Machine-learning estimates (not first-principles results):

BaHgS2 [I-42d] / ML-HSEsol / static k value 19